Estimated by a model fitted to DFT

{"compound": "polar orthorhombic HfO2", "system": "La-on-Hf substitution adjacent to substitutional Nb on the Hf site", "method": "ML-HSE06", "binding energy (attraction positive) for La_Hf(-1) + Nb_Hf(-4) → La_Hf–Nb_Hf(-5) [eV]": -0.18}